Surrogate-model predictions

| Crystal | Symmetry | Case | Theory | Remark | Result |
|---|---|---|---|---|---|
| cubic diamond (carbon) | - | substitutional O neighboring substitutional Sb | surrogate HSE06 hybrid DFT | shallow levels aren't counted | transition level above valence band (0/-1) 3.58 eV |
| hafnon (hafnium silicate) | - | Mg incorporated on the Si sublattice neighboring Nb incorporated on the Si sublattice | ML-predicted HSE06 hybrid DFT | shallow levels aren't counted | transition level above valence band (-2/-3) 6.23 eV |
| alpha-Al2O3 | R-3c | Sn on Al's site next to Zr on Al's site | estimated HSE06 hybrid DFT | shallow levels aren't counted | transition level above valence band (-1/-2) 7.46 eV |
| wurtzite AlN | P63mc | Mn on Al's site next to Mo on Al's site | ML-HSE06 hybrid DFT | shallow levels aren't counted | transition level above valence band (0/-1) 3.77 eV |
| zinc blende boron arsenide | - | Sr incorporated on the B sublattice neighboring Zr incorporated on the B sublattice | surrogate HSE06 hybrid DFT | shallow levels aren't counted | transition level above valence band (+1/0) 0.6 eV |
| m-hafnium oxide | - | Ta incorporated on the Hf sublattice neighboring W incorporated on the Hf sublattice | ML-predicted HSE06 hybrid DFT | shallow levels aren't counted | transition level above valence band (+2/+1) 3.28 eV |
| m-zirconia | - | Sn incorporated on the Zr sublattice neighboring Cu in an interstitial position | surrogate HSE06 hybrid DFT | shallow levels aren't counted | transition level above valence band (+3/+2) 0.54 eV |
| α-quartz germanium dioxide | P3121 | Ga incorporated on the Ge sublattice neighboring S incorporated on the O sublattice | ML-predicted HSE06 hybrid DFT | shallow levels aren't counted | transition level above valence band (+3/+1) 1.31 eV |
| wurtzite BeO | P63mc | vacancy of O next to interstitial vanadium (V, which isn't a vacancy) | ML-HSE06 hybrid DFT | shallow levels aren't counted | transition level above valence band (+1/0) 6.42 eV |
| InGaZnO4 (IGZO) | P2/m | Hf incorporated on the In sublattice neighboring vanadium in an interstitial position, an ordered alloy | surrogate HSE06 hybrid DFT | shallow levels aren't counted | transition level above valence band (+4/+3) 1.46 eV |
| 3C-silicon carbide | - | In incorporated on the C sublattice neighboring Mg incorporated on the C sublattice | estimated HSE06 hybrid DFT | shallow levels aren't counted | transition level above valence band (+1/0) 0.99 eV |
| rhombohedral perovskite lanthanum aluminate | - | Lu incorporated on the Al sublattice neighboring a La interstitial | ML-HSE06 hybrid DFT | shallow levels aren't counted | transition level above valence band (+2/+1) 4.63 eV |
| monoclinic gallium oxide | - | Fe incorporated on the Ga sublattice neighboring Cu in an interstitial position | surrogate HSE06 hybrid DFT | shallow levels aren't counted | transition level above valence band (+1/0) 3.15 eV |
| hexagonal La2O3 | P-3m1 | C on O's site next to C on O's site | ML-HSE06 hybrid DFT | shallow levels aren't counted | transition level above valence band (-1/-2) 4.11 eV |
| cubic indium oxide | - | C incorporated on the In sublattice neighboring Si incorporated on the In sublattice | ML-predicted HSE06 hybrid DFT | shallow levels aren't counted | transition level above valence band (+3/+2) 0.43 eV |
| c-silicon | - | substitutional Ga neighboring substitutional Mg | surrogate HSE06 hybrid DFT | shallow levels aren't counted | transition level above valence band (+1/0) 0.09 eV |
| zinc blende gallium arsenide | - | Cd incorporated on the Ga sublattice neighboring Lu incorporated on the Ga sublattice | ML-estimated HSE06 hybrid DFT | shallow levels aren't counted | transition level above valence band (0/-1) 0.09 eV |
| HfZrO4 | Pc | As on Zr's site next to interstitial Co, an ordered alloy | ML-estimated HSE06 hybrid DFT | shallow levels aren't counted | transition level above valence band (+4/+3) 1.49 eV |
| 2H-molybdenum disulfide | - | Cl incorporated on the S sublattice neighboring Fe in an interstitial position | ML-predicted HSE06 hybrid DFT | shallow levels aren't counted | transition level above valence band (+2/+1) 0.27 eV |
| wurtzite zinc oxide | P63mc | N incorporated on the O sublattice neighboring Mn in an interstitial position | surrogate HSE06 hybrid DFT | shallow levels aren't counted | transition level above valence band (+2/+1) 1.29 eV |
| h-boron nitride | - | Nb incorporated on the B sublattice neighboring a missing N atom | ML-HSE06 hybrid DFT | shallow levels aren't counted | transition level above valence band (+3/+2) 0.33 eV |
| wurtzite gallium nitride | P63mc | Na incorporated on the Ga sublattice neighboring a Ga interstitial | surrogate HSE06 hybrid DFT | shallow levels aren't counted | transition level above valence band (+2/+1) 0.1 eV |
| 2H-tungsten diselenide | - | Si incorporated on the W sublattice neighboring Na in an interstitial position | estimated HSE06 hybrid DFT | shallow levels aren't counted | transition level above valence band (0/-1) 0.3 eV |
| cubic zinc telluride | - | Ta incorporated on the Zn sublattice neighboring a missing Te atom | ML-HSE06 hybrid DFT | shallow levels aren't counted | transition level above valence band (0/-1) 1.84 eV |
| α-quartz silica | - | P incorporated on the Si sublattice neighboring S incorporated on the O sublattice | ML-HSE06 hybrid DFT | shallow levels aren't counted | transition level above valence band (+2/+1) 0.02 eV |
| zinc-blende ZnS | F-43m | P on Zn's site next to Sn on Zn's site | ML-estimated HSE06 hybrid DFT | shallow levels aren't counted | transition level above valence band (+3/+1) 1.32 eV |
| CaF2 (calcium fluoride) | Fm-3m | Zn incorporated on the Ca sublattice neighboring Be in an interstitial position | ML-estimated HSE06 hybrid DFT | shallow levels aren't counted | transition level above valence band (+3/+2) 0.22 eV |
| Si2N2O | Cmc21 | As on O's site next to interstitial Li | ML-predicted HSE06 hybrid DFT | shallow levels aren't counted | transition level above valence band (+1/0) 1.76 eV |
| cubic indium phosphide | F-43m | S incorporated on the P sublattice neighboring C in an interstitial position | ML-predicted HSE06 hybrid DFT | shallow levels aren't counted | transition level above valence band (+1/0) 0.84 eV |
| zinc blende SiGe | F-43m | Bi incorporated on the Ge sublattice neighboring Li in an interstitial position, an ordered alloy | ML-estimated HSE06 hybrid DFT | shallow levels aren't counted | transition level above valence band (+2/0) 0.88 eV |
| zinc blende gallium phosphide | F-43m | La incorporated on the Ga sublattice neighboring a missing Ga atom | ML-estimated HSE06 hybrid DFT | shallow levels aren't counted | transition level above valence band (-2/-3) 1.19 eV |
| zinc blende aluminum arsenide | - | C incorporated on the As sublattice neighboring Mg incorporated on the Al sublattice | surrogate HSE06 hybrid DFT | shallow levels aren't counted | transition level above valence band (-1/-2) 0.2 eV |